Estimated by a model fitted to DFT

formula	case	theory	complex binding energy with E_F at mid-gap [eV]
low quartz (SiO2)	nearest-neighbour pair of an interstitial K atom and one Y atom in place of a host Si atom	ML-estimated HSE06	1.43